Estimated by a model fitted to DFT

At the estimated r2SCAN+rVV10 level, an Ir (111) [Fm-3m]/HoRh (111) [Pm-3m] stack shows a W_sep of 4.17 J m-2. According to estimated r2SCAN+rVV10, a Tm (10-10) [P6₃/mmc]/Hf₃Ge₂ (100) [P4/mbm] stack has a W_sep of 2.86 J m-2.